Rough figures, taken from calculations and perturbed at random

| Crystal | Symmetry | Case | Method | Remark | Result |
|---|---|---|---|---|---|
| zinc-blende gallium(III) arsenide | - | Se–vacancy defect pair (Se(As)–Va(Ga)) | approximate HSE06 | v_Ga can rearrange into a lower defect | binding energy (positive if they attract) (Fermi level at mid-gap) 1.62 eV |
| monoclinic hafnia | - | Ba–Ca defect pair (Ba(Hf)–Ca(Hf)) | approximate HSE06 | the host may rearrange around Ba_Hf–Ca_Hf(+1); a lower state of Ba_Hf–Ca_Hf(+1) may be missing; the host may rearrange around Ba_Hf(+1); a lower state of Ba_Hf(+1) may be missing; the host may rearrange around Ca_Hf(0) | binding energy (positive if they attract) (Ba_Hf(+1) + Ca_Hf(0) → Ba_Hf–Ca_Hf(+1)) 1.91 eV |
| β-Ga2O3 | C2/m | Ca on Ga's site next to interstitial Li | approximate HSE06 | - | binding energy (positive if they attract) (between neutral defects) 3.84 eV |
| IGZO | P2/m, No. 10 | F–F defect pair (F(O)–F(O)), ordered alloy phase | approximate HSE06 | - | binding energy (positive if they attract) (Fermi level at mid-gap) -0.31 eV |
| diamond-cubic germanium | Fd-3m, No. 227 | Al–S defect pair (Al(Ge)–S(Ge)) | approximate HSE06 | - | binding energy (positive if they attract) (Al_Ge(-1) + S_Ge(+2) → Al_Ge–S_Ge(+1)) 1.24 eV |
| α-SnO | P4/nmm | N on O's site next to Na on Sn's site | approximate HSE06 | - | binding energy (positive if they attract) (between neutral defects) -1.01 eV |
| diamond cubic silicon | - | N–H defect pair (N(Si)–H(i)) | approximate HSE06 | - | binding energy (positive if they attract) (Fermi level at mid-gap) 2.16 eV |
| α-aluminum oxide | R-3c, No. 167 | Ti–Y defect pair (Ti(Al)–Y(Al)) | approximate HSE06 | - | binding energy (positive if they attract) (Fermi level at the valence band's top) -0.2 eV |
| cubic boron arsenide | F-43m, No. 216 | H–H defect pair (H(i)–H(i)) | approximate HSE06 | - | binding energy (positive if they attract) (Fermi level at the valence band's top) 0.9 eV |
| α-gallium(III) nitride | - | Cd–vacancy defect pair (Cd(Ga)–Va(Ga)) | approximate HSE06 | Cd_Ga–v_Ga(+1) can rearrange into a lower defect; the host may rearrange around Cd_Ga–v_Ga(+1); Cd_Ga–v_Ga can rearrange into a lower defect | binding energy (positive if they attract) (Cd_Ga(0) + v_Ga(+1) → Cd_Ga–v_Ga(+1)) 1.54 eV |
| bixbyite indium(III) oxide | - | F–F defect pair (F(O)–F(i)) | approximate HSE06 | F_i can rearrange into a lower defect | binding energy (positive if they attract) (F_O(+1) + F_i(-1) → F_O–F_i(0)) 1.03 eV |
| 4H-silicon carbide | - | vacancy–F defect pair (Va(Si)–F(i)) | approximate HSE06 | v_Si–F_i can rearrange into a lower defect; v_Si can rearrange into a lower defect | binding energy (positive if they attract) (v_Si(-2) + F_i(-1) → v_Si–F_i(-3)) 1.98 eV |
| rutile SnO2 | P42/mnm | N on O's site next to interstitial H | approximate HSE06 | - | binding energy (positive if they attract) (N_O(0) + H_i(+1) → N_O–H_i(+1)) -0.24 eV |
| α-quartz SiO2 | P3221 | S on O's site next to interstitial K | approximate HSE06 | S_O–K_i(+2) is lower with its parts further apart | binding energy (positive if they attract) (S_O(+1) + K_i(+1) → S_O–K_i(+2)) -1.1 eV |
| antiferrodistortive STO | - | F–Nb defect pair (F(O)–Nb(Ti)) | approximate HSE06 | sensitive to the host's soft mode; the perfect host can distort, which the reference lacks | binding energy (positive if they attract) (between neutral defects) -0.19 eV |
| wurtzite zinc(II) oxide | P63mc, No. 186 | Ag–Ga defect pair (Ag(Zn)–Ga(Zn)) | approximate HSE06 | - | binding energy (positive if they attract) (Ag_Zn(0) + Ga_Zn(+1) → Ag_Zn–Ga_Zn(+1)) 0.49 eV |